Q: What does ML-HSE06 + spin-orbit coupling give for the GaSb<sub>0.9375</sub>As<sub>0.0625</sub>–In<sub>0.3125</sub>Al<sub>0.6875</sub>As<sub>0.6875</sub>P<sub>0.3125</sub> heterointerface (substrate: InP(001))?
A: The estimated bandgap of GaAs<sub>0.0625</sub>Sb<sub>0.9375</sub> is 0.65 eV.

Q: What does ML-HSE06 + spin-orbit coupling give for the GaSb<sub>0.375</sub>As<sub>0.625</sub>–In<sub>0.25</sub>Al<sub>0.5625</sub>Ga<sub>0.1875</sub>As<sub>0.25</sub>Sb<sub>0.75</sub> heterointerface (substrate: AlAs<sub>0.875</sub>Sb<sub>0.125</sub>(001))?
A: The estimated bandgap of GaAs<sub>0.625</sub>Sb<sub>0.375</sub> is 0.82 eV.

Task: estimate the ML-HSE06 + spin-orbit coupling result for Al0.5Ga0.5As0.9375P0.0625/Al0.25Ga0.75P0.6875Sb0.3125 on GaAs(001).
Answer: estimated bandgap of Al<sub>0.5</sub>Ga<sub>0.5</sub>As<sub>0.9375</sub>P<sub>0.0625</sub> 1.96 eV

Q: What does ML-HSE06 + spin-orbit coupling give for the Hg<sub>0.1875</sub>Cd<sub>0.0625</sub>Mg<sub>0.75</sub>S<sub>0.875</sub>Se<sub>0.125</sub>–ZnSe<sub>0.625</sub>S<sub>0.375</sub> heterointerface (substrate: Si<sub>0.5</sub>Ge<sub>0.5</sub>(001))?
A: The estimated bandgap of Hg<sub>0.1875</sub>Cd<sub>0.0625</sub>Mg<sub>0.75</sub>S<sub>0.875</sub>Se<sub>0.125</sub> is 2.79 eV.

Q: What does ML-HSE06 + spin-orbit coupling give for the In<sub>0.5625</sub>Ga<sub>0.4375</sub>As<sub>0.125</sub>Sb<sub>0.875</sub>–Mg<sub>0.9375</sub>Hg<sub>0.0625</sub>Se heterointerface (substrate: In<sub>0.875</sub>Al<sub>0.125</sub>As(001))?
A: The estimated bandgap of In<sub>0.5625</sub>Ga<sub>0.4375</sub>As<sub>0.125</sub>Sb<sub>0.875</sub> is 0.238 eV.

Q: What does ML-HSE06 + spin-orbit coupling give for the In<sub>0.5</sub>Ga<sub>0.5</sub>As<sub>0.9375</sub>Sb<sub>0.0625</sub>–In<sub>0.4375</sub>Al<sub>0.5625</sub>As<sub>0.1875</sub>Sb<sub>0.8125</sub> heterointerface (substrate: InP(001))?
A: The estimated bandgap of In<sub>0.5</sub>Ga<sub>0.5</sub>As<sub>0.9375</sub>Sb<sub>0.0625</sub> is 0.542 eV.

Task: estimate the ML-HSE06 + spin-orbit coupling result for Al0.4375Ga0.5625As0.75P0.25/Al0.625Ga0.375As0.5Sb0.5 on GaAs(001).
Answer: estimated bandgap of Al<sub>0.4375</sub>Ga<sub>0.5625</sub>As<sub>0.75</sub>P<sub>0.25</sub> 1.91 eV

Task: estimate the ML-HSE06 + spin-orbit coupling result for the Ga<sub>0.5625</sub>Al<sub>0.4375</sub>As–In<sub>0.5625</sub>Ga<sub>0.4375</sub>As<sub>0.125</sub>P<sub>0.875</sub> heterointerface (substrate: GaAs(001)).
Answer: estimated bandgap of Al<sub>0.4375</sub>Ga<sub>0.5625</sub>As 1.92 eV

Q: What does ML-HSE06 + spin-orbit coupling give for the Cd<sub>0.375</sub>Zn<sub>0.625</sub>Te–Zn<sub>0.75</sub>Hg<sub>0.25</sub>Te heterointerface (substrate: GaSb(110))?
A: The estimated bandgap of Zn<sub>0.625</sub>Cd<sub>0.375</sub>Te is 1.64 eV.

Q: What does ML-HSE06 + spin-orbit coupling give for Al0.5625Ga0.4375As/GaAs on AlP(110)?
A: The estimated bandgap of Al<sub>0.5625</sub>Ga<sub>0.4375</sub>As is 1.33 eV.

Q: What does ML-HSE06 + spin-orbit coupling give for the Ga<sub>0.8125</sub>In<sub>0.1875</sub>As–AlP<sub>0.625</sub>As<sub>0.375</sub> heterointerface (substrate: Ge<sub>0.90625</sub>Sn<sub>0.09375</sub>(110))?
A: The estimated bandgap of In<sub>0.1875</sub>Ga<sub>0.8125</sub>As is 0.94 eV.

Q: What does ML-HSE06 + spin-orbit coupling give for the AlSb<sub>0.25</sub>P<sub>0.75</sub>–Zn<sub>0.625</sub>Hg<sub>0.375</sub>S heterointerface (substrate: AlSb(001))?
A: The estimated bandgap of AlP<sub>0.75</sub>Sb<sub>0.25</sub> is 0.60 eV.

Q: What does ML-HSE06 + spin-orbit coupling give for In0.1875Ga0.8125As/In0.75Ga0.25P on GaP(001)?
A: The estimated bandgap of In<sub>0.1875</sub>Ga<sub>0.8125</sub>As is 1.08 eV.

Q: What does ML-HSE06 + spin-orbit coupling give for GaSb/In0.6875Al0.25Ga0.0625As0.6875Sb0.3125 on GaSb(001)?
A: The estimated bandgap of GaSb is 0.59 eV.

Task: estimate the ML-HSE06 + spin-orbit coupling result for Al0.4375Ga0.5625N/In0.25Al0.125Ga0.625N on GaN(10−10).
Answer: estimated bandgap of Al<sub>0.4375</sub>Ga<sub>0.5625</sub>N 3.88 eV

Task: estimate the ML-HSE06 + spin-orbit coupling result for the In<sub>0.4375</sub>Al<sub>0.125</sub>Ga<sub>0.4375</sub>As–AlP<sub>0.625</sub>As<sub>0.375</sub> heterointerface (substrate: InP(001)).
Answer: estimated bandgap of In<sub>0.4375</sub>Al<sub>0.125</sub>Ga<sub>0.4375</sub>As 0.85 eV

Task: estimate the ML-HSE06 + spin-orbit coupling result for the In<sub>0.1875</sub>Ga<sub>0.8125</sub>As<sub>0.5625</sub>P<sub>0.4375</sub>–ZnTe<sub>0.1875</sub>Se<sub>0.8125</sub> heterointerface (substrate: ZnSe<sub>0.9375</sub>Te<sub>0.0625</sub>(110)).
Answer: estimated bandgap of In<sub>0.1875</sub>Ga<sub>0.8125</sub>As<sub>0.5625</sub>P<sub>0.4375</sub> 1.39 eV

Q: What does ML-HSE06 + spin-orbit coupling give for the In<sub>0.5625</sub>Ga<sub>0.4375</sub>As<sub>0.25</sub>Sb<sub>0.75</sub>–Zn<sub>0.5625</sub>Hg<sub>0.4375</sub>Te heterointerface (substrate: GaSb(001))?
A: The estimated bandgap of In<sub>0.5625</sub>Ga<sub>0.4375</sub>As<sub>0.25</sub>Sb<sub>0.75</sub> is 0.195 eV.

Q: What does ML-HSE06 + spin-orbit coupling give for Cd0.5Mg0.5S0.625Te0.375/GaSb on GaSb(001)?
A: The estimated bandgap of Cd<sub>0.5</sub>Mg<sub>0.5</sub>S<sub>0.625</sub>Te<sub>0.375</sub> is 1.97 eV.

Task: estimate the ML-HSE06 + spin-orbit coupling result for the AlSb<sub>0.5</sub>P<sub>0.5</sub>–Al<sub>0.6875</sub>Ga<sub>0.3125</sub>As<sub>0.5</sub>Sb<sub>0.5</sub> heterointerface (substrate: InP(001)).
Answer: estimated bandgap of AlP<sub>0.5</sub>Sb<sub>0.5</sub> 1.38 eV

Q: What does ML-HSE06 + spin-orbit coupling give for the In<sub>0.1875</sub>Al<sub>0.125</sub>Ga<sub>0.6875</sub>Sb–Ga<sub>0.25</sub>In<sub>0.75</sub>Sb heterointerface (substrate: In<sub>0.75</sub>Ga<sub>0.25</sub>Sb(001))?
A: The estimated bandgap of In<sub>0.1875</sub>Al<sub>0.125</sub>Ga<sub>0.6875</sub>Sb is 0.228 eV.

Task: estimate the ML-HSE06 + spin-orbit coupling result for the Al<sub>0.125</sub>In<sub>0.875</sub>As–In<sub>0.3125</sub>Al<sub>0.3125</sub>Ga<sub>0.375</sub>Sb heterointerface (substrate: GaSb(001)).
Answer: estimated bandgap of In<sub>0.875</sub>Al<sub>0.125</sub>As 0.447 eV

Task: estimate the ML-HSE06 + spin-orbit coupling result for the InSb<sub>0.125</sub>As<sub>0.875</sub>–Al<sub>0.4375</sub>Ga<sub>0.5625</sub>As<sub>0.5</sub>Sb<sub>0.5</sub> heterointerface (substrate: InAs(001)).
Answer: estimated bandgap of InAs<sub>0.875</sub>Sb<sub>0.125</sub> 0.145 eV

Task: estimate the ML-HSE06 + spin-orbit coupling result for the Ga<sub>0.5</sub>In<sub>0.5</sub>As–Al<sub>0.25</sub>Ga<sub>0.75</sub>As<sub>0.8125</sub>P<sub>0.1875</sub> heterointerface (substrate: AlP<sub>0.75</sub>Sb<sub>0.25</sub>(001)).
Answer: estimated bandgap of In<sub>0.5</sub>Ga<sub>0.5</sub>As 0.77 eV